Machine-learning estimates for known or invented materials (not simulated directly).

According to ML-r2SCAN+U, the (110) HfPb2O4 surface (Cmce, No. 64) (from the bulk band edges) has an ionization energy of 5.18 eV.

According to ML-r2SCAN, the (001) Ga3Zn2Ni7 surface (Fmmm, No. 69) has a γ_surf of 1.74 J/m2.

At the ML-r2SCAN with HSE06 band edges level, S-site As in CuLa3GeS7 (P6_3, No. 173) (remark: further charges may be stable) shows an acceptor ionization energy (0/−) of 0.94 eV.

At the ML-HSE06 + spin-orbit coupling level, the GaAs/Zn0.9375Cd0.0625S0.8125Te0.1875 heterojunction on a (001) GaAs substrate (remark: this method failed a lab check) shows a conduction band step from GaAs to Zn0.9375Cd0.0625S0.8125Te0.1875 of 0.14 eV.

At the ML-r2SCAN+rVV10 level, non-crystalline Ge–As–S (19 at.% Ge, 23 at.% As and 58 at.% S) (remark: a learned potential made the glass) shows a volumetric mass density of 3.03 g/cc.

According to ML-r2SCAN+rVV10 with HSE06 band edges, a cubic VN(100)/α-BaCu2S2(001) Schottky contact (remark: this method failed a lab check) has a barrier height Φ_Bn of 1.14 eV.

According to ML-r2SCAN+rVV10, cubic FeNi3(111)/hexagonal PtSn(10-11), lattice match 3 (remark: this method failed a lab check) has a work of separation of 3.14 J/m2.

According to ML-r2SCAN, ordered Si0.5Sn0.5Ag2F6 (P1, No. 1) has an effective mass of a hole (m*_h) of 14.5 m₀.

At the ML-r2SCAN+rVV10 level, the tetragonal zirconia-structured ZrO2(101)–Pt3Sn(111) interface (remark: this method failed a lab check) shows a work of separation of 0.97 J/m2.

According to ML-r2SCAN+U+rVV10, Ba3ZnCr8F48 (P-1) has an incompressibility of 24.3 GPa.

According to ML-r2SCAN, Sb7B10S2 (P-6m2) has an incompressibility of 49.5 GPa.

At the ML-r2SCAN+D3 level, non-crystalline Ga–Sb–Se (20 at.% Ga, 16 at.% Sb and 64 at.% Se) (remark: a learned potential made the glass) shows an energy of formation (E_form) of -0.37 eV atom⁻¹.

At the ML-r2SCAN level, La2O2S (lanthanum oxysulphide) (P-3m1, No. 164) shows a κ_L (avg., isotopically pure, 300 K, r2SCAN-BTE) of 10.6 W/(m K).

At the ML-r2SCAN+rVV10 with HSE06 band edges level, a L12 Ni3Si(100)/orthorhombic Ta3N5(001) Schottky contact (remark: this method failed a lab check) shows a barrier height Φ_Bn of 0.38 eV.

According to ML-r2SCAN, AgZnHo2B8 (P6/mmm, No. 191) has an intrinsic resistivity at 300 K of 19.0 micro-ohm cm.

At the ML-r2SCAN level, crystalline Nb3ZrC4 deposited on a-ZrO2, with 7 O/nm² at the interface (remark: a learned potential made the glass; this method failed a lab check) shows a metal gate effective work function of 3.88 eV.

According to ML-r2SCAN, Y2MnNi3As4 (P-4m2) has a free-carrier plasma frequency of 2.76 eV.

At the ML-r2SCAN level, ordered Zn2Mo0.5W0.5O5 (P2_1, No. 4) shows an ε_∞ of 4.09.

At the ML-r2SCAN, quasi-harmonic to first order level, Ga4CdY5Li (C2/m, No. 12) shows a mean linear thermal expansion coefficient at 300 K from r2SCAN of 13.7 ppm/K.

According to ML-r2SCAN with HSE06's shift, non-crystalline MgWSiOx (Mg:W:Si = 78:11:11) (remark: a learned potential made the glass; this method failed a lab check) has a predicted Tauc optical gap of 4.54 eV.

At the ML-r2SCAN level, ScFeY3S7 (P6_3, No. 173) shows an effective mass of a hole (m*_h) of 4.1 m₀.

According to ML-HSE06, F on O's site in SiO2 (P43212) (remark: further charges may be stable) has a (+/0) donor level above the valence band of 4.98 eV.

At the ML-r2SCAN+rVV10 level, the (001) Sr3GeO surface (I4/mcm, No. 140) (from the bulk band edges) shows an ionization energy of 2.42 eV.

According to ML-r2SCAN with hybrid band edges, amorphous Hf0.9B0.1O1.95 on 4H-SiC (remark: a learned potential made the glass; this method failed a lab check) has a conduction band offset (CBO, Hf0.9B0.1O1.95 relative to 4H-SiC) of 1.00 eV.